Estimates, from a fitted model

ML-estimated coefficient of thermal conductivity [W/(m K)]:
Zr0.9Sn0.1O2 | 4.20
PrSbPt | 3.41
Cu0.45Ag0.5InSe0.2Te1.8 (space group I-42d) | 1.19
La2Zr0.4Ti1.6O7 | 1.36
Ca0.95Sr0.05F2 | 6.4
SmY (space group P6_3/mmc) | 9.7
Na3AlAs2 | 1.67
Fe3Ge2Te6 (space group P-31c) | 1.59
Sc6AsS5 (space group C2/m) | 20.4
NaPS2 | 1.94
NiZnYbSbO6 | 4.03
Cr1.1AgSn0.9S4 | 0.99
MnS3Sc | 2.42
CrSCl (space group Pmmn) | 7.3
CaH4TeO6 (space group C2/c) | 1.51
Ca(HS)2 | 7.1
BeAl1.98Cr0.02O4 | 28.6
Ba2BiP2 | 3.84
ordered CuTe0.5S1.5 | 1.80
PrAgCdN2 (space group P-3m1) | 2.83
CsMg4In5Se12 | 1.25
NaTl(SO4)2 | 1.90
Li2O6WZr | 3.40
ZnSiAs1.95P0.05 | 10.5
Nd2W4O15 | 1.83
GaGeTe3 | 1.04
Cs3VTe4 | 0.61
copper selenate (CuSeO4) | 3.10
Li2Yb4SO9 | 2.92
TbBiSe2O | 1.44
ErSbPd | 2.68
Ca0.95Cd0.05Te | 3.15